Approximate values from a learned model (not first-principles results).

1. orthorhombic CrRhF (Ima2, orthorhombic): ML-r2SCAN meta-GGA reflectance at 633 nm 51 %
2. monoclinic AlHfTe₄ (P2/m, monoclinic): ML-r2SCAN+rVV10 reflectance at 633 nm 39 %
3. tetragonal SrMgZn₁₁ (I4̄m2, tetragonal): ML-r2SCAN meta-GGA reflectance at 633 nm 75 %
4. tetragonal Ca₉Ag₅Bi₃Pd₃ (P4̄m2, tetragonal): ML-r2SCAN meta-GGA reflectance at 633 nm 53 %
5. tetragonal Mn₃Zn₂Si (P4/mmm, tetragonal): ML-r2SCAN meta-GGA reflectance at 633 nm 54 %
6. rhombohedral Sr₃Pt₈Au (R3m, rhombohedral): ML-r2SCAN meta-GGA reflectance at 633 nm 59 %
7. cubic Mg₃Cu₄Sn (Im3̄m, cubic): ML-r2SCAN meta-GGA reflectance at 633 nm 72 %
8. orthorhombic HfCrGe₂ (Pbam, orthorhombic): ML-r2SCAN meta-GGA reflectance at 633 nm 50 %
9. Ca5Al3NiAu2F3 (P-3m1): ML-r2SCAN meta-GGA reflectance at 633 nm 50 %
10. tetragonal Ho₂CoAl₈ (P4/mmm, tetragonal): ML-r2SCAN meta-GGA reflectance at 633 nm 54 %
11. orthorhombic PdSc₃Mn₄ (Pmmm, orthorhombic): ML-r2SCAN meta-GGA reflectance at 633 nm 52 %
12. tetragonal Sc₂ZnIn (P4/mmm, tetragonal): ML-r2SCAN meta-GGA reflectance at 633 nm 54 %
13. trigonal Sr₂CoGa₆ (P3̄m1, trigonal): ML-r2SCAN meta-GGA reflectance at 633 nm 65 %
14. cubic TbPdCu₄ (F4̄3m, cubic): ML-r2SCAN meta-GGA reflectance at 633 nm 53 %
15. tetragonal Ho₂ErCrNi₂B₁₂ (P4mm, tetragonal): ML-r2SCAN meta-GGA reflectance at 633 nm 48 %
16. tetragonal RuAu₆ (P4/mmm, tetragonal): ML-r2SCAN meta-GGA reflectance at 633 nm 70 %
17. LaPdCuAl5 (Cmcm): ML-r2SCAN meta-GGA reflectance at 633 nm 59 %
18. orthorhombic La₂Ca₃Mg (Cmmm, orthorhombic): ML-r2SCAN meta-GGA reflectance at 633 nm 67 %
19. HfCuPt (P63mc): ML-r2SCAN meta-GGA reflectance at 633 nm 43 %
20. tetragonal Ti₃MoN₄ (P4/mmm, tetragonal): ML-r2SCAN meta-GGA reflectance at 633 nm 81 %
21. rhombohedral TaRhSe₄ (R3̄m, rhombohedral): ML-r2SCAN+rVV10 reflectance at 633 nm 42 %
22. Pr2Zr3ScGe2Te2 (P4/mmm): ML-r2SCAN meta-GGA reflectance at 633 nm 44 %
23. AuSe4As3 (R3m): ML-r2SCAN+rVV10 reflectance at 633 nm 44 %
24. monoclinic HfPdCo (C2/m, monoclinic): ML-r2SCAN meta-GGA reflectance at 633 nm 53 %